Estimated by a model fitted to DFT

rhombohedral Pd20Te7(01-12) on a L12 ScRh3(100) substrate by ML-estimated r2SCAN+rVV10 -> interface separation energy 3.3 J m-2
Fm-3m Ir(110) on Im-3m Cs(110) by ML-estimated r2SCAN+rVV10 -> interface separation energy 1.38 J m-2
I4/mmm Ca4Sb2O(001) on Pnma SrIn2O4(001) by ML-estimated r2SCAN+rVV10 -> interface separation energy 1.02 J m-2
orthorhombic BaBr2(100) on a triclinic Mg2V2O7(010) substrate by ML-estimated r2SCAN+rVV10 -> interface separation energy 0.7 J m-2
Imm2 Cu2SnTe3(010) on Pna21 ZnCl2(100) by ML-estimated r2SCAN+rVV10 (remark: this method failed a lab check: work of separation) -> interface separation energy 0.54 J m-2
β-Ta2N(0001) on a cubic Sc3InN(110) substrate by ML-estimated r2SCAN+rVV10 -> interface separation energy 3.24 J m-2
γ-Ni(100) on a L12 ScRh3(110) substrate by ML-estimated r2SCAN+rVV10 -> interface separation energy 3.94 J m-2
cubic TaN(100) on a rhombohedral Bi4Se3(0001) substrate by ML-estimated r2SCAN+rVV10 -> interface separation energy 1.24 J m-2
rutile-type IrO2(110) on a cubic Sc4C3(100) substrate by ML-estimated r2SCAN+rVV10 (remark: this method failed a lab check: work of separation) -> interface separation energy 4.56 J m-2
cubic YMg(110) on a cubic ScB12(111) substrate by ML-estimated r2SCAN+rVV10 -> interface separation energy 4.7 J m-2
cubic YMg(100) on a monoclinic Pt3Si(10-1) substrate by ML-estimated r2SCAN+rVV10 -> interface separation energy 4.12 J m-2
cubic YNiBi(110) on a cubic Li2Te(110) substrate by ML-estimated r2SCAN+rVV10 -> interface separation energy 1.18 J m-2
Pm-3m BaMoO3(100) on Cmcm TaB(010) by ML-estimated r2SCAN+rVV10 -> interface separation energy 3.65 J m-2
Ce(111) on an YTaO4(−111) (M′-fergusonite structure) substrate by ML-estimated r2SCAN+rVV10 (remark: this method failed a lab check: a work of adhesion's change between two substrates) -> work of interfacial separation per unit area 1.63 J m-2
Co(0001) on a CoSi(001) (FeSi structure) substrate by ML-estimated r2SCAN+rVV10 (remark: this method has passed no lab check, and failed one on pairs that react) -> work of interfacial separation per unit area 3.99 J m-2
P6/mmm ThIr5(0001) on R-3c Al2O3(01-12) by ML-estimated r2SCAN+rVV10 (remark: this method failed a lab check: work of separation) -> interface separation energy 2.05 J m-2